Estimated by a model fitted to DFT

## Immm Ti3B4(001) with a P4_2/mnm RuO2(110) overlayer
ML-r2SCAN+rVV10 results
work of separation: 5.83 J/m²

## Pm-3m LaSn3(111) on Pm-3m CoAl(111)
ML-r2SCAN+rVV10 results
work of separation: 3.15 J/m²

## Pmna PdP2O6(010) with a F-43m GaAs(100) overlayer
ML-r2SCAN+rVV10 results
work of separation: 0.68 J/m²

## Fd-3m LuIr2(100) with a P6_3/mcm Ti5Si3(10-10) overlayer
ML-r2SCAN+rVV10 results
work of separation: 4.47 J/m²